Estimated by a model fitted to DFT

ML-HSE06 gives the nearest-neighbour pair of O substituting for Hf and the Nb-on-Hf substitution in monoclinic HfO2 a E_B (neutral) of 1.18 eV.